Read every value below as a machine-learned estimate of what the stated method would give, not as a calculation or measurement. Some random noise has been added.

The predicted relaxed work of adhesion for Ir(111) on rutile-type TiO2(101) with Mn at an areal density of 12.0 nm^-2 between them (remark: not checked against measurements), using estimated r2SCAN, is 2.2 J/m2.
Within the estimated r2SCAN approximation, the relaxed separation work (lower of the values for leaving the impurity on the film or on the substrate) for the interface between CoAl(110) and WSi-ended W5Si3-type W5Si3(110) containing 0.12 ML of H (remark: not checked against measurements) takes the value 3.3 J/m².
The estimated r2SCAN prediction for the work of separation after relaxation of Al3Sc(111) in contact with fluorite-type CaF2(111) across an interface containing an amount of N equivalent to 0.50 ML (remark: not checked against measurements) is about 0.83 J/m².
Using estimated r2SCAN+rVV10, we find that the relaxed separation work for the interface between Ca(111) and Al-ended V2AlC(0001) (211 MAX structure) containing F at a coverage of 1.29 ML (remark: this method has passed no lab check, and failed one on pairs that react) is 1.5 J/m².
The estimated r2SCAN+rVV10 functional places the relaxed separation energy per unit area for the interface between AgMg(110) and MoB2(10-14) (rhombohedral MoB2 structure) containing 1.3e15 N atoms per square centimetre (remark: this method has passed no lab check, and failed one on pairs that react) at about 2.8 J/m².
Within the estimated r2SCAN+rVV10 approximation, the impurity-modified work of separation for Pd(001) deposited over Cl impurities at 5.7e14 cm⁻² on C-ended WC(0001) (tungsten carbide structure) (remark: this method has passed no lab check, and failed one on pairs that react) takes the value 1.66 J/m2.
The entry for the TiN(001)/rock salt-type MgO(110) boundary decorated with C at a dose of 8.0e14 cm^-2 (remark: this method failed a lab check: a work of adhesion's change between two substrates) records the estimated r2SCAN+rVV10 work of separation (relaxed separated slabs minus the joined interface, per unit area, with the impurity on its preferred side) as about 1.6 J/m2.
